Properties predicted by machine learning for real and hypothetical materials:

We ran ML-r2SCAN meta-GGA on monoclinic Ca4TeO3 (P2/c) (at 300 K) and found that its κL (isotopically pure) is 3.9 W/(m·K).
When monoclinic CuMg5O6 (C2/m) (at 300 K) is calculated with ML-r²SCAN+U, the κL (isotopically pure) is 15.5 W/(m·K).
When monoclinic PrTaO4 (praseodymium orthotantalate) (P2/c) (at 300 K) is calculated with ML-r2SCAN meta-GGA, the κL (isotopically pure) is 7.4 W/(m·K).
We ran ML-r2SCAN meta-GGA on tetragonal HoBi2O4Br (P4/mmm) (at 300 K) and found that its κL (isotopically pure) is 6.8 W/(m·K).
When monoclinic SrGaO2Cl (C2/m) (at 300 K) is calculated with ML-r2SCAN meta-GGA, the κL (isotopically pure) is 3.13 W/(m·K).
We ran ML-r2SCAN meta-GGA on triclinic Sr4ZrSi2GeO12 (P-1) (at 300 K) and found that its κL (isotopically pure) is 2.05 W/(m·K).
We ran ML-r²SCAN+rVV10 on orthorhombic Ba2Ta2Al2SnTe9 (Fdd2) (at 300 K) and found that its κL (isotopically pure) is 0.46 W/(m·K).
When triclinic BaLi2P2 (P-1) (at 300 K) is calculated with ML-r²SCAN+rVV10, the κL (isotopically pure) is 2.73 W/(m·K).
We ran ML-r2SCAN meta-GGA on monoclinic Mg4Zn3Cu2Sn3Te3Se9 (P2_1/m) and found that its mean κ_lat at 300 K with no phonon–isotope scattering (r2SCAN phonon BTE) is 1.16 W/(m·K).
When monoclinic MgAu2SnS4 (P2/m) (temperature: 300) is calculated with ML-r2SCAN meta-GGA, the mean κ_lat at 300 K with no phonon–isotope scattering (r2SCAN phonon BTE) is 5.9 W/(m·K).
When orthorhombic MgZnTe2 (Pmn2_1) is calculated with ML-r²SCAN+rVV10, the mean κ_lat at 300 K with no phonon–isotope scattering (r2SCAN phonon BTE) is 11.0 W/(m·K).
When CrCuAgHg3PtO8 (P1) (at 300 K) is calculated with ML-r²SCAN+U, the κL (isotopically pure) is 2.78 W/(m·K).
We ran ML-r²SCAN+rVV10 on trigonal KAgHfCl6 (P-31c) (temperature: 300) and found that its mean κ_lat at 300 K with no phonon–isotope scattering (r2SCAN phonon BTE) is 0.48 W/(m·K).
When monoclinic Tl6S7 (P2_1/m) (temperature: 300) is calculated with ML-r2SCAN meta-GGA, the mean κ_lat at 300 K with no phonon–isotope scattering (r2SCAN phonon BTE) is 0.39 W/(m·K).
When monoclinic Ba4Si2AsP (P2/m) (at 300 K) is calculated with ML-r²SCAN+rVV10, the κL (isotopically pure) is 1.55 W/(m·K).
We ran ML-r2SCAN meta-GGA on Si3S4 (P6222) (temperature: 300) and found that its mean κ_lat at 300 K with no phonon–isotope scattering (r2SCAN phonon BTE) is 4.2 W/(m·K).
We ran ML-r²SCAN+rVV10 on Be2GeSiN4 (Pc) (at 300 K) and found that its κL (isotopically pure) is 91 W/(m·K).
We ran ML-r2SCAN meta-GGA on CsPr(SI4)2 (Pnna) (at 300 K) and found that its κL (isotopically pure) is 0.240 W/(m·K).
When orthorhombic LaYO3 (lanthanum yttriate) (Ibca) (at 300 K) is calculated with ML-r2SCAN meta-GGA, the κL (isotopically pure) is 6.0 W/(m·K).
When monoclinic ZrW2O8 (zirconium tungstate) (C2/c) is calculated with ML-r²SCAN+rVV10, the mean κ_lat at 300 K with no phonon–isotope scattering (r2SCAN phonon BTE) is 3.8 W/(m·K).
When Zr3Ge4PtO16 (P213) (temperature: 300) is calculated with ML-r2SCAN meta-GGA, the mean κ_lat at 300 K with no phonon–isotope scattering (r2SCAN phonon BTE) is 4.5 W/(m·K).
We ran ML-r2SCAN meta-GGA on orthorhombic AlZnAgS5 (C222_1) (temperature: 300) and found that its mean κ_lat at 300 K with no phonon–isotope scattering (r2SCAN phonon BTE) is 1.50 W/(m·K).
When KNa3Ca2Ge2S8 (P2) (temperature: 300) is calculated with ML-r2SCAN meta-GGA, the mean κ_lat at 300 K with no phonon–isotope scattering (r2SCAN phonon BTE) is 0.77 W/(m·K).
When hexagonal Cs2NaAs (P6_3/mmc) (at 300 K) is calculated with ML-r²SCAN+rVV10, the κL (isotopically pure) is 0.71 W/(m·K).
We ran ML-r2SCAN meta-GGA on MgHfN2 (P2/c) (temperature: 300) and found that its mean κ_lat at 300 K with no phonon–isotope scattering (r2SCAN phonon BTE) is 12.5 W/(m·K).
We ran ML-r2SCAN meta-GGA on tetragonal As2P3N7 (P-42_1m) (temperature: 300) and found that its mean κ_lat at 300 K with no phonon–isotope scattering (r2SCAN phonon BTE) is 6.8 W/(m·K).
We ran ML-r2SCAN meta-GGA on orthorhombic Sr7Be4Ru10O39 (Pnna) (at 300 K) and found that its κL (isotopically pure) is 1.67 W/(m·K).
When Sr6Ta2BrF27 (Cmcm) (at 300 K) is calculated with ML-r²SCAN+rVV10, the κL (isotopically pure) is 0.98 W/(m·K).
When tetragonal CaMg3SiN4 (I4_1/a) is calculated with ML-r2SCAN meta-GGA, the mean κ_lat at 300 K with no phonon–isotope scattering (r2SCAN phonon BTE) is 4.4 W/(m·K).
When orthorhombic Zn2GeS2 (Pmn2_1) (temperature: 300) is calculated with ML-r2SCAN meta-GGA, the mean κ_lat at 300 K with no phonon–isotope scattering (r2SCAN phonon BTE) is 16.0 W/(m·K).
We ran ML-r2SCAN meta-GGA on cubic ZnSiP2 (zinc silicon diphosphide) (P-43m) (at 300 K) and found that its κL (isotopically pure) is 36 W/(m·K).
When monoclinic Ca2MgSn3Te6 (C2/m) (temperature: 300) is calculated with ML-r2SCAN meta-GGA, the mean κ_lat at 300 K with no phonon–isotope scattering (r2SCAN phonon BTE) is 0.93 W/(m·K).